Surrogate-model predictions

| compound | theory | remark | work of separation [J/m^2] |
|---|---|---|---|
| Pd(111)/SiO₂(0001) (quartz structure) stack | estimated r2SCAN+rVV10 | this method failed a lab check: a work of adhesion's change between two substrates | 0.42 |
| cubic LaNi₂(111)/trigonal Ti₃O(0001) interface | estimated r2SCAN+rVV10 | - | 3.03 |
| cubic YPt₃(100)/bcc Li(110) interface | estimated r2SCAN+rVV10 | - | 3.71 |
| Sn(100)/MgTiO₃(0001) (ilmenite structure) stack | estimated r2SCAN+rVV10 | this method failed a lab check: a work of adhesion's change between two substrates | 0.56 |
| P4/mmm CuAu(110) on Fm-3m ZrC(100) | estimated r2SCAN+rVV10 | - | 2.07 |
| Ga(010)/BaO(110) (rock salt structure) stack | estimated r2SCAN+rVV10 | this method failed a lab check: a work of adhesion's change between two substrates | 1.29 |
| cubic TaC(100)/tetragonal CuAu(001) interface | estimated r2SCAN+rVV10 | - | 2.95 |
| cubic BaF₂(110)/rhombohedral TlBiTe₂(10-14) interface | estimated r2SCAN+rVV10 | - | 0.43 |
| La(001) on VB(111) (CrB structure) | estimated r2SCAN+rVV10 | this method has passed no lab check, and failed one on pairs that react | 2.89 |
| body-centered tetragonal In(101)/hexagonal AuSn(0001) interface | estimated r2SCAN+rVV10 | - | 1.91 |
| P63/mmc NbSe2(0001) on P-31c Ti6O(0001) | estimated r2SCAN+rVV10 | - | 3.09 |
| P63/mmc Zn(0001) on F-43m AlAs(110) | estimated r2SCAN+rVV10 | this method failed a lab check: work of separation | 0.7 |
| hexagonal Zr₅Al₃C(10-10)/orthorhombic CaTiO₃(010) interface | estimated r2SCAN+rVV10 | this method failed a lab check: work of separation | 2.06 |
| cubic FeRh(110)/tetragonal V₃B₂(201) interface | estimated r2SCAN+rVV10 | - | 5.03 |
| cubic HfC(100)/cubic Ca(111) interface | estimated r2SCAN+rVV10 | - | 1.73 |
| cubic BaSnO₃(110)/double perovskite Ca₃WO₆(001) interface | estimated r2SCAN+rVV10 | - | 1.44 |
| Pm-3m LaZn(110) on Fm-3m NbC(100) | estimated r2SCAN+rVV10 | - | 2.25 |
| tetragonal Sr₃Ti₂O₇(001)/trigonal SnSe₂(0001) interface | estimated r2SCAN+rVV10 | - | 0.42 |
| fcc Co(111)/rhombohedral Ni₃Se₂(10-11) interface | estimated r2SCAN+rVV10 | - | 2.27 |
| P42/mnm MoO2(001) on Pm-3m HoRh(100) | estimated r2SCAN+rVV10 | - | 3.56 |
| A15 Nb₃Au(100)/cubic Rb₂SnCl₆(100) interface | estimated r2SCAN+rVV10 | this method failed a lab check: work of separation | 0.61 |
| Fm-3m Yb(100) on I4/mmm Sr4As2O(001) | estimated r2SCAN+rVV10 | this method failed a lab check: work of separation | 0.74 |
| hexagonal Dy(0001)/cubic LaRh₂(111) interface | estimated r2SCAN+rVV10 | - | 2.83 |
| rhombohedral InBO₃(10-11)/α-Cr₂O₃(01-12) interface | estimated r2SCAN+rVV10 | - | 1.35 |
| tetragonal LaOBr(001)/cubic SrF₂(110) interface | estimated r2SCAN+rVV10 | - | 0.23 |
| rhombohedral Ni₃C(01-12)/hexagonal NbSi₂(10-10) interface | estimated r2SCAN+rVV10 | - | 4.57 |
| CsCl-type YbPd(110)/cubic Ar(100) interface | estimated r2SCAN+rVV10 | this method failed a lab check: work of separation | 0.18 |
| Pbcn V2C(010) on Pm-3m AuZn(111) | estimated r2SCAN+rVV10 | - | 3.14 |
| C15 YPt₂(110)/fcc Al(110) interface | estimated r2SCAN+rVV10 | - | 3.76 |
| ferroelectric orthorhombic ZrO₂(110)/tetragonal BaTiO₃(100) interface | estimated r2SCAN+rVV10 | - | 1.93 |
| TiAl(101)/Ni₂Si(210) (Co2Si structure) stack | estimated r2SCAN+rVV10 | this method has passed no lab check, and failed one on pairs that react | 3.74 |
| cubic MgSe₂(100)/cubic Hg₃S₂Cl₂(100) interface | estimated r2SCAN+rVV10 | - | 0.97 |